Machine-learning estimates, not calculations

- BaSnO3(110) grown on ZnAl2Te4(100): ML-estimated r2SCAN+rVV10 work of interfacial separation 0.4 J m⁻²
- YbPd(110) grown on BaAgSb(10-10): ML-estimated r2SCAN+rVV10 (remark: this method failed a lab check: work of separation) work of interfacial separation 1.06 J m⁻²
- ErMg(110) grown on HfH2(101): ML-estimated r2SCAN+rVV10 work of interfacial separation 2.21 J m⁻²
- InN(0001)B grown on KCuO2(110): ML-estimated r2SCAN+rVV10 work of interfacial separation 1.11 J m⁻²
- LaBO3(101) grown on NaI(100): ML-estimated r2SCAN+rVV10 work of interfacial separation 0.4 J m⁻²
- I41/amd NbBO4(100) on Fm-3m ZrO2(111): ML-estimated r2SCAN+rVV10 work of interfacial separation 1.22 J m⁻²
- Ni(111) grown on HfSi2(010): ML-estimated r2SCAN+rVV10 work of interfacial separation 4.76 J m⁻²
- P63/mmc Ti2InN(0001) on Pnma Ir2Si(010): ML-estimated r2SCAN+rVV10 work of interfacial separation 5.92 J m⁻²
- P-6m2 MoP(0001) on P6/mmm YGa2(10-11): ML-estimated r2SCAN+rVV10 work of interfacial separation 3.61 J m⁻²
- CuAl2(101) grown on Ba2PbO4(110): ML-estimated r2SCAN+rVV10 (remark: this method failed a lab check: work of separation) work of interfacial separation 2.39 J m⁻²
- R-3m Bi(0001) on P6/mmm YB2(11-20): ML-estimated r2SCAN+rVV10 work of interfacial separation 1.27 J m⁻²
- TeO2(101) grown on NiF2(100): ML-estimated r2SCAN+rVV10 work of interfacial separation 0.55 J m⁻²
- Nb2AlC(0001) grown on TaSi2(10-10): ML-estimated r2SCAN+rVV10 work of interfacial separation 4.34 J m⁻²
- YZn(111) grown on rhombohedral MoS2(0001): ML-estimated r2SCAN+rVV10 (remark: this method failed a lab check: work of separation) work of interfacial separation 1.44 J m⁻²
- NiAl(110) grown on V8N(100): ML-estimated r2SCAN+rVV10 work of interfacial separation 4.28 J m⁻²
- Cu(100) grown on PaN(100): ML-estimated r2SCAN+rVV10 work of interfacial separation 2.49 J m⁻²